Provenance: each value below was estimated by a machine-learned model emulating the named method, and none was calculated or measured. Some random noise has been added.

For the Ag(i)–Cr(Ge) complex in zinc-blende SiGe (F-43m, no. 216, chemically ordered alloy), we find the estimated HSE06 pairing energy for neutral defects (> 0 is attractive) to be 2.31 eV.
Method: estimated HSE06; property: interstitial trapping energy; structure: interstitial Fe trapped by a dopant-vacancy complex of composition Se4V in Si (remark: all defects neutral); value: about 0.8 eV.
Next is a Be–Pt defect pair (Be_Ge–Pt_i) in diamond-cubic Ge, where estimated HSE06 puts the binding energy for neutral pair from neutral constituents (positive if bound) at about 1.34 eV.
If estimated HSE06 is used for substitutional Na neighboring an interstitial Au atom in Ge, the resulting Eb (positive means attraction) for neutral defects is 3.18 eV.
Note that the estimated HSE06 Eb (positive means attraction) for neutral pair from neutral constituents for a S_Ge-Li_i pair in zincblende Si0.5Ge0.5 (F-43m, no. 216, ordered mixed crystal) is 0.56 eV.
